ML estimates for known or invented materials:

When tetragonal LuAg2 intermetallic (I4/mmm, No. 139) is calculated with ML-r2SCAN meta-GGA, the lowest principal unscreened plasma frequency is 4.81 eV.
We ran ML-r2SCAN meta-GGA on tetragonal calcium zinc silicide (Ca5Zn4Si) (P4/mmm, No. 123) and found that its lowest principal unscreened plasma frequency is 4.47 eV.
When rhombohedral strontium iridium silicide (Sr2Ir3Si) (R-3m, No. 166) is calculated with ML-r2SCAN meta-GGA, the lowest principal unscreened plasma frequency is 3.84 eV.
We ran ML-r²SCAN+rVV10 on BaVTe3 (Cmc21) and found that its lowest principal unscreened plasma frequency is 0.94 eV.
We ran ML-r2SCAN meta-GGA on rhombohedral FeAgTi2 intermetallic (R3, No. 146) and found that its lowest principal unscreened plasma frequency is 2.33 eV.
We ran ML-r2SCAN meta-GGA on monoclinic Ag3Al7 intermetallic (C2/m, No. 12) and found that its lowest principal unscreened plasma frequency is 7.87 eV.
We ran ML-r2SCAN meta-GGA on La4MgAg2Au (R-3m) and found that its lowest principal unscreened plasma frequency is 3.37 eV.
We ran ML-r2SCAN meta-GGA on Ca2Mg3PtSi4 (P-4m2) and found that its lowest principal unscreened plasma frequency is 2.12 eV.
When InAl2 (I4/mcm) is calculated with ML-r2SCAN meta-GGA, the lowest principal unscreened plasma frequency is 9.52 eV.
We ran ML-r2SCAN meta-GGA on YZrSc2Co8B6 (Cm) and found that its lowest principal unscreened plasma frequency is 1.83 eV.
When tetragonal scandium cobalt germanide (ScCo6Ge6) (P4/mbm, No. 127) is calculated with ML-r2SCAN meta-GGA, the lowest principal unscreened plasma frequency is 1.77 eV.
We ran ML-r2SCAN meta-GGA on LaSrCaAg (P4mm) and found that its lowest principal unscreened plasma frequency is 2.13 eV.
We ran ML-r2SCAN meta-GGA on TaGa2 (P4/mmm) and found that its lowest principal unscreened plasma frequency is 4.28 eV.
When orthorhombic calcium cobalt tin germanide (Ca2Co3SnGe) (Pmma, No. 51) is calculated with ML-r2SCAN meta-GGA, the lowest principal unscreened plasma frequency is 1.46 eV.
When monoclinic NP2As2 (C2/m, No. 12) is calculated with ML-r²SCAN+rVV10, the lowest principal unscreened plasma frequency is 0.44 eV.
When YCu2As2O4Se2 (C2/m) is calculated with ML-r2SCAN meta-GGA, the lowest principal unscreened plasma frequency is 0.21 eV.
When orthorhombic LaVMoSi2C (Pmmm, No. 47) is calculated with ML-r2SCAN meta-GGA, the lowest principal unscreened plasma frequency is 2.24 eV.
We ran ML-r2SCAN meta-GGA on Pr2Re3Si5 (P4/mnc) and found that its lowest principal unscreened plasma frequency is 1.43 eV.
We ran ML-r2SCAN meta-GGA on monoclinic Sn2GeB2 (C2/m, No. 12) and found that its lowest principal unscreened plasma frequency is 3.09 eV.
When monoclinic lanthanum yttrium gallium sulfide (La3Y3Ga4S4) (C2/m, No. 12) is calculated with ML-r2SCAN meta-GGA, the lowest principal unscreened plasma frequency is 1.93 eV.
When tetragonal Sc2AuLa intermetallic (P4/mmm, No. 123) is calculated with ML-r2SCAN meta-GGA, the lowest principal unscreened plasma frequency is 2.72 eV.
We ran ML-r²SCAN+rVV10 on tetragonal ordered Hf1.5Zr0.5TaSe6 (P4/nmm, No. 129) and found that its lowest principal unscreened plasma frequency is 0.61 eV.
When orthorhombic Sn2WZn6 intermetallic (C222, No. 21) is calculated with ML-r2SCAN meta-GGA, the lowest principal unscreened plasma frequency is 2.71 eV.
We ran ML-r2SCAN meta-GGA on orthorhombic YSi2B2 (Fddd, No. 70) and found that its lowest principal unscreened plasma frequency is 3.14 eV.